Machine-learning estimates, not calculations

formula & system & theory & migration barrier [eV] \\
\hline
bixbyite In2O3 & Si on interstitial sites [0] & ML-predicted HSE06 & 1.53 \\